Machine-learning estimates, not calculations

Crystal; Method; Remark; Work of separation [J m⁻²]
Im-3m Li(110) on Fm-3m Co2MnGa(111); surrogate r2SCAN+rVV10; -; 2.62
Ir (110) deposited on CaI2 (0001); surrogate r2SCAN+rVV10; this method failed a lab check: work of separation; 0.58
GaN (11−20) (wurtzite structure) covered by Pt3Sn (111); surrogate r2SCAN+rVV10; this method failed its lab check; 2.1
W2C (010) deposited on ThNi2 (0001); surrogate r2SCAN+rVV10; -; 5.01
tetragonal YSi2 (103) deposited on Sb (0001); surrogate r2SCAN+rVV10; -; 0.58
Pt6Si5 (001) deposited on bcc W (100); surrogate r2SCAN+rVV10; -; 5
Nb21S8 (100) deposited on CaO (100); surrogate r2SCAN+rVV10; this method failed a lab check: work of separation; 1.35
Pm-3m BaSnO3(110) on Fd-3m ZnFe2O4(110); surrogate r2SCAN+rVV10; -; 2.82
CoSn2 (100) deposited on Hf2Si (101); surrogate r2SCAN+rVV10; -; 2.52
C-terminated W2C (110) (ζ-Fe2N structure) covered by Cd (0001); surrogate r2SCAN+rVV10; this method has passed no lab check, and failed one on pairs that react; 1.69
Ti2AlC (0001) deposited on PdSi (011); surrogate r2SCAN+rVV10; -; 3.95
InTe (110) deposited on Au (110); surrogate r2SCAN+rVV10; -; 1.38